compound; symmetry; theory; hole mass [m_e]
NpTl2GaFe2H6Cl8; P-1; ML-r2SCAN+U; 33